These calculated values have been blurred a little, so none is exact.

When Ge₂ON₂(110) on top of trigonal La₂O₃(011̄1) is treated with approximate r²SCAN+rVV10 with HSE06 band edges, the conduction offset (film less substrate) is about -0.9 eV.
What does approximate r²SCAN+rVV10 with HSE06 band edges give for the conduction offset (film less substrate) of BaWO₄(101) on top of Sb₂Te₃(0001)? about 4.01 eV.
Going by approximate r²SCAN+rVV10 with HSE06 band edges, the conduction offset (film less substrate) for Pnma SrIn2O4(001) on P-4m2 AlInAs2(112) [zincblende (110)] should be -0.3 eV.
Checked the approximate r²SCAN+rVV10 with HSE06 band edges conduction offset (film less substrate) for AgCl(111) on top of Bi₂Te₃(0001) and got about 2.8 eV.
Turning to KErS₂(0001) on top of Ag₃AsS₄(010) (remark: 4f levels left out), the approximate r²SCAN+rVV10 with HSE06 band edges conduction offset (film less substrate) amounts to about 3.09 eV.
Within the approximate r²SCAN+rVV10 with HSE06 band edges approximation, the conduction offset (film less substrate) for GdScO₃(001) on top of cubic La₂O₃(110) (remark: 4f levels left out) takes the value 1.32 eV.
According to approximate r²SCAN+rVV10 with HSE06 band edges, the conduction offset (film less substrate) for R-3m CaCN2(01-12) on F-43m GaN(110) equals 1.1 eV.
Within the approximate r²SCAN+rVV10 with HSE06 band edges approximation, the conduction offset (film less substrate) for GaSe(0001) [P6₃/mmc] on top of AlGaN₂(110) [wurtzite (10-10)] takes the value about -1.34 eV.
Applied to BaMoO₄(101) on top of hexagonal Si₃N₄(112̄0), approximate r²SCAN+rVV10 with HSE06 band edges gives the conduction offset (film less substrate) as -3.30 eV.
Based on approximate r²SCAN+rVV10 with HSE06 band edges, the conduction offset (film less substrate) for cubic CdS(111)A on top of Ag₂BaSnSe₄(010) is estimated at about -1.03 eV.
Approximate r²SCAN+rVV10 with HSE06 band edges conduction offset (film less substrate) for Al₅C₃N(0001) on top of hexagonal MoS₂(0001): about 1.4 eV.
Property: conduction offset (film less substrate); system: La₄O₄Se₃(110) on top of AgSbF₆(110); approximate r²SCAN+rVV10 with HSE06 band edges value: 2.44 eV.
With approximate r²SCAN+rVV10 with HSE06 band edges, the conduction offset (film less substrate) for GaP(110) on top of AlAs(110) is about 0.20 eV.
In the approximate r²SCAN+rVV10 with HSE06 band edges description of La₂Si₂O₇(011) on top of TlCl(100), the conduction offset (film less substrate) is about 2.74 eV.
With the approximate r²SCAN+rVV10 with HSE06 band edges functional, the conduction offset (film less substrate) for Y₃Al₅O₁₂(100) on top of K₃OI(100) works out to 1.39 eV.
When rhombohedral InSe(0001) on top of hexagonal MoTe₂(0001) is treated with approximate r²SCAN+rVV10 with HSE06 band edges, the conduction offset (film less substrate) is -0.47 eV.
The approximate r²SCAN+rVV10 with HSE06 band edges data give the conduction offset (film less substrate) for Sr₂NBr(0001) on top of InVO₄(010) as 1.13 eV.
This section concerns BaWO₄(001) on top of Ba₂SnO₄(001), whose conduction offset (film less substrate) in approximate r²SCAN+rVV10 with HSE06 band edges is about 0.2 eV.
